Machine-learning estimates, not calculations

formula  theory  work of separation [J/m²]
AlInP₂ (100) [zincblende (110)] on top of BiFeO₃ (112̄0)  ML-r2SCAN+rVV10  2.4
RhSi (110) on top of LaSb (100)  ML-r2SCAN+rVV10  1.5
MoC (112̄0) on top of VN (100)  ML-r2SCAN+rVV10  3.5
ThP (100) on top of Pt (110)  ML-r2SCAN+rVV10  4.4